Estimates for ideal, clean interfaces

## ThP (100) on top of tetragonal BaTiO3 (110)
ML-r2SCAN+rVV10 results
remark: this method failed a lab check: work of separation
separation work: 1.78 J/m2

## ZrMo2 (100) on top of IrO2 (100)
ML-r2SCAN+rVV10 results
separation work: 6.12 J/m2

## HfB12 (100) on top of ferroelectric orthorhombic HfO2 (100)
ML-r2SCAN+rVV10 results
remark: this method failed a lab check: work of separation
separation work: 2.63 J/m2

## ZnGa2O4 (100) on top of MgGeAs2 (001)
ML-r2SCAN+rVV10 results
separation work: 2.32 J/m2

## LaGaO3 (001) on top of LaRhO3 (001)
ML-r2SCAN+rVV10 results
separation work: 3.27 J/m2

## Fddd TiSi2(111) on P63/mcm Hf5Si3(10-11)
ML-r2SCAN+rVV10 results
separation work: 3.46 J/m2

## AlN (10-10) on top of SrZn2P2 (10-11)
ML-r2SCAN+rVV10 results
separation work: 1.02 J/m2

## AlAs (110) on top of CaZrO3 (100)
ML-r2SCAN+rVV10 results
separation work: 1.95 J/m2

## CaAg (010) on top of CaZn2As2 (10-11)
ML-r2SCAN+rVV10 results
remark: this method failed a lab check: work of separation
separation work: 1.02 J/m2

## TiN (001) on top of Pt-terminated delafossite-structured PtCoO2 (0001)
ML-r2SCAN+rVV10 results
remark: this method has passed no lab check, and failed one on pairs that react
ideal work of separation (W_sep): 3.89 J/m2

## hexagonal MoTe2 (0001) on top of CaAgAs (0001)
ML-r2SCAN+rVV10 results
separation work: 0.47 J/m2

## Fm-3m KI(100) on P4mm BaTiO3(100)
ML-r2SCAN+rVV10 results
separation work: 0.42 J/m2

## Ir (001) on top of lithium niobate-structured LiTaO3 (11−20)
ML-r2SCAN+rVV10 results
remark: this method failed a lab check: a work of adhesion's change between two substrates
ideal work of separation (W_sep): 1.75 J/m2

## P-421c Pd4S(110) on I4/mmm TiGa3(001)
ML-r2SCAN+rVV10 results
separation work: 3.51 J/m2

## I-42d AgAlS2(110) on Pnma Sr2Sn(001)
ML-r2SCAN+rVV10 results
separation work: 1.1 J/m2

## V (110) on top of cubic ZnS (110)
ML-r2SCAN+rVV10 results
remark: this method failed a lab check: work of separation
separation work: 2.58 J/m2

## Fd-3m C(111) on Fm-3m BaS(100)
ML-r2SCAN+rVV10 results
separation work: 0.86 J/m2

## Fm-3m Ni(100) on Fm-3m Cu(111)
ML-r2SCAN+rVV10 results
separation work: 3.86 J/m2

## LaS (100) on top of TlErS2 (0001)
ML-r2SCAN+rVV10 results
remark: this method failed a lab check: work of separation
separation work: 0.58 J/m2

## BaNb4O6 (001) on top of PdGe (011)
ML-r2SCAN+rVV10 results
separation work: 1.08 J/m2

## CrO2 (100) on top of NiF2 (101)
ML-r2SCAN+rVV10 results
remark: this method failed a lab check: work of separation
separation work: 1.5 J/m2

## AgMg(110) on WO3(−101) (monoclinic tungsten trioxide structure)
ML-r2SCAN+rVV10 results
remark: this method failed a lab check: a work of adhesion's change between two substrates
ideal work of separation (W_sep): 1.28 J/m2

## Pa-3 CuS2(110) on P63/mmc WS2(0001)
ML-r2SCAN+rVV10 results
remark: this method failed a lab check: work of separation
separation work: 0.25 J/m2

## Re (0001) on top of rock salt-structured LiF (001)
ML-r2SCAN+rVV10 results
remark: this method failed a lab check: a work of adhesion's change between two substrates
ideal work of separation (W_sep): 0.37 J/m2

## AlAs (110) on top of Pb2OClF (010)
ML-r2SCAN+rVV10 results
separation work: 0.75 J/m2

## Ru (10-10) on top of Ni3C (10-14)
ML-r2SCAN+rVV10 results
separation work: 4.5 J/m2

## I-4 Ti3Ge(101) on Im-3m Fe(110)
ML-r2SCAN+rVV10 results
separation work: 4.07 J/m2

## Na (110) on top of LaRh2 (110)
ML-r2SCAN+rVV10 results
separation work: 1.24 J/m2

## Zr5Ge3 (10-10) on top of SrN2O6 (110)
ML-r2SCAN+rVV10 results
remark: this method failed a lab check: work of separation
separation work: 3.97 J/m2

## Ti3O (0001) on top of PrH2 (111)
ML-r2SCAN+rVV10 results
separation work: 2.32 J/m2

## P6/mmm LaGa2(10-12) on Pnnm In4Te3(010)
ML-r2SCAN+rVV10 results
remark: this method failed a lab check: work of separation
separation work: 0.97 J/m2

## I-42m Cu2CdSnS4(001) on P-43m Cu3TaSe4(100)
ML-r2SCAN+rVV10 results
separation work: 0.68 J/m2